Provenance: each value below was estimated by a machine-learned model emulating the named method, and none was calculated or measured. Some random noise has been added.

Applied to an extra W atom between lattice sites located at the SiGe(110)/Fe3Si boundary (remark: an idealized interface), ML-estimated r2SCAN gives the interfacial segregation energy as -3.6 eV.
For a system consisting of RhSi (FeSi type) on Ge(001) with N at an interstitial site at the interface (remark: an idealized interface), the ML-estimated r2SCAN dopant segregation energy is -2.7 eV.
[ML-estimated HSE06] The pair binding energy (energy of the isolated neutral defects minus that of the neutral pair) for a complex of a single B atom replacing Hf and an empty O lattice site at nearest-neighbour separation in HfZrO4 is about 4.38 eV.
The short answer is that the ML-estimated HSE06 overall binding energy for the vacancy-centred SMg3V cluster in silicon (remark: all defects neutral) is 6.8 eV.
Within the ML-estimated HSE06 approximation, the binding energy (neutral pair relative to its separate neutral parts, positive if bound) for the nearest-neighbour pair of a single vanadium atom replacing Sn and one Na atom in an interstitial position in rutile SnO2 takes the value 0.65 eV.
Our ML-estimated r2SCAN estimate of the segregation energy (negative when the best interface site is more stable than a site inside the semiconductor) for substitutional Sb sitting between the Mo (bcc) film and the SiGe(110) surface (remark: an idealized interface) is about -1.1 eV.
The ML-estimated r2SCAN work of separation (relaxed separated slabs minus the joined interface, per unit area, with the impurity on its preferred side) for an interface holding an amount of N equivalent to 0.58 ML between Ag(111) and Ni2Si(210) (Co2Si structure) (remark: not checked against measurements) is about 1.0 J/m².
Next is the Cu(111)/rock salt-type HfN(001) interface after the addition of 7.8 B atoms per square nanometre (remark: this method has passed no lab check, and failed one on pairs that react), where ML-estimated r2SCAN+rVV10 puts the work of separation at 3.87 J/m2.
For the relaxed separation energy per unit area of a layer of Sb(0001) on a substrate of LaPO4(010) (monazite structure) with a sheet density of 5.4e14 S atoms per cm² sandwiched between them (remark: this method failed a lab check: a work of adhesion's change between two substrates), ML-estimated r2SCAN+rVV10 yields 0.3 J/m².
Question: For Be substituting for Cu directly beside As on the O sublattice in Cu2O (Pn-3m), what is the pair dissociation energy (energy needed to split the neutral pair into isolated neutral defects) in ML-estimated HSE06? Answer: 0.86 eV.
If ML-estimated r2SCAN is used for Ta(110) deposited over 11.7 B atoms per square nanometre on Sc2O3(110) (bixbyite structure) (remark: not checked against measurements), the resulting work of separation (relaxed, with the impurity staying on whichever surface gives the lower energy) is 1.81 J/m2.
Modelling the Ca-on-In substitution next to Te at a site normally held by O in bixbyite In2O3 with ML-estimated HSE06, one finds that the defect binding energy (pair and separate parts all uncharged, positive means bound) is 1.53 eV.
ML-estimated HSE06 puts the binding energy (cost of moving the two defects far apart, all species neutral) for a pair of adjacent defects in monolayer MoSe2 comprising the Li adatom and Sb on the Mo sublattice at 1.5 eV.
When a single Ta interstitial next to a single Mn interstitial in SiGe, ordered as zinc blende (the real alloy is random) is treated with ML-estimated HSE06, the neutral binding energy (referenced to the two isolated neutral defects, positive if pairing is favoured) is 1.2 eV.
